According to ML-r²SCAN+rVV10, the TlPrP<sub>2</sub>Se<sub>6</sub>(11-1) surface (#14) (remark: 4f levels left out) has a VBM depth below vacuum of 5.65 eV.

According to ML-HSE, TiVTe<sub>2</sub> (#111) has a low-frequency dielectric constant of 13.6.

According to ML-HSE06 + spin-orbit coupling, ZnTe/Zn<sub>x</sub>Mg<sub>1−x</sub>Te (x = 0.375), strained to InSb (110) (remark: this method failed a lab check) has a VBM of ZnTe relative to Zn<sub>0.375</sub>Mg<sub>0.625</sub>Te of 0.52 eV.

At the ML-r²SCANh level, Cu8TiGe7O8N8 (Cm) (remark: without LO-TO splitting) shows a top zone-centre optical mode of 923 cm-1.

At the ML-r²SCAN level, the C<sub>34</sub>H<sub>32</sub>N<sub>2</sub>S<sub>2</sub>(11-2) surface (#2) shows a VBM depth below vacuum of 5.06 eV.

According to ML-r²SCAN, NaSrCaSi₄O₁₀F (P-1, No. 2) has an incompressibility of 71 GPa.

At the ML-r²SCAN level, SrZr(BO<sub>3</sub>)<sub>2</sub> (#167) shows a modulus of rigidity (G) of 45.4 GPa.

According to ML-r²SCAN+rVV10, fcc Cu(110) with a monoclinic HfTe<sub>3</sub>(10-1) overlayer, coincidence cell 3 (remark: this method failed a lab check) has an interfacial work of separation of 1.44 J/m².

At the ML-HSE level, Rb<sub>4</sub>Li<sub>3</sub>H<sub>18</sub>Ir<sub>3</sub>Pb<sub>12</sub> (#216) shows a predicted bandgap energy of 0.39 eV.

According to an ML model of a dielectric-dependent hybrid + spin-orbit coupling, LaGaO<sub>3</sub>/Ba<sub>0.5</sub>Sr<sub>0.5</sub>Zr<sub>0.75</sub>Sn<sub>0.25</sub>O<sub>3</sub>, strained to PbHf<sub>0.25</sub>Sn<sub>0.75</sub>O<sub>3</sub> (001) (remark: this method failed a lab check) has a CBM of Ba<sub>0.5</sub>Sr<sub>0.5</sub>Zr<sub>0.75</sub>Sn<sub>0.25</sub>O<sub>3</sub> relative to LaGaO<sub>3</sub> of 0.27 eV.

At the ML-HSE06 + spin-orbit coupling level, Zn<sub>x</sub>Cd<sub>1−x</sub>S (x = 0.4375)/Al<sub>0.9375</sub>Ga<sub>0.0625</sub>As<sub>0.4375</sub>Sb<sub>0.5625</sub>, strained to InP (001) (remark: this method failed a lab check) shows a VBM of Zn<sub>0.4375</sub>Cd<sub>0.5625</sub>S relative to Al<sub>0.9375</sub>Ga<sub>0.0625</sub>As<sub>0.4375</sub>Sb<sub>0.5625</sub> of -1.48 eV.

At the ML-r²SCAN level, a neutral missing Os atom in BaCa<sub>2</sub>Hf<sub>6</sub>Ta<sub>3</sub>AgOs<sub>3</sub> (#82) (at the Os-rich extreme) shows an E<sub>f</sub> of 3.12 eV.

According to ML-r²SCAN, Ca<sub>4</sub>Ga<sub>7</sub>SiPt<sub>4</sub>Rh<sub>4</sub> (#119) has a modulus of rigidity (G) of 45.3 GPa.

At the ML-r²SCAN level, the ScZr<sub>9</sub>Mg<sub>2</sub>(001) surface (#123) shows a r²SCAN adsorption energy of H of -1.00 eV.

At the ML-HSE level, the Ca<sub>3</sub>Zr<sub>2</sub>O<sub>7</sub>(001) surface (#139) (from the bulk band edges) shows a VBM depth below vacuum of 5.65 eV.

At the ML model of a dielectric-dependent hybrid + spin-orbit coupling level, KTa<sub>x</sub>Sb<sub>1−x</sub>O<sub>3</sub> (x = 0.5)/PbHfO<sub>3</sub>, strained to K<sub>0.5</sub>Ag<sub>0.5</sub>TaO<sub>3</sub> (001) (remark: this method failed a lab check) shows a VBM of KTa<sub>0.5</sub>Sb<sub>0.5</sub>O<sub>3</sub> relative to PbHfO<sub>3</sub> of -1.30 eV.

At the ML-r²SCAN level, paired Fe-on-Ge and Ge-on-Fe antisites in SrFe<sub>9</sub>Ge<sub>6</sub>Rh (#25) (charge: 0) shows an energy cost of swapping two nearby atoms of 1.32 eV.

At the ML-r²SCAN level, YScGe2O7 (P3121) shows a r2SCAN-BTE orientationally averaged lattice thermal conductivity at 300 K in the isotopically pure limit of 2.94 W/(m·K).

At the ML-r²SCAN level, the Cu<sub>8</sub>AlSi<sub>2</sub>(011) surface (#71) shows a work function φ of 4.53 eV.

According to ML-r²SCAN, the CuS<sub>2</sub>/diamond(110) contact has an interfacial energy of 3.89 J/m².

At the ML-DD-RSH-CAM level, Zr vacancy in Na2ZrTe3 (C2/m) (remark: further charges may be stable) shows an ε(0/-1) − E<sub>v</sub> of 0.51 eV.

According to ML-r²SCAN+rVV10 with HSE06 band edges, Ta(110) on SrHfO3(001) (orthorhombic perovskite structure) has a barrier height Φ<sub>Bn</sub> of 1.29 eV.

At the ML-LDA level, the ordered ZnTe<sub>0.2</sub>Se<sub>0.8</sub>(100) surface (#82) shows a surface energy γ of 0.57 J/m².

According to ML-r²SCAN, CuSe2 on 6H-SiC(0001) has an interfacial energy of 1.19 J/m².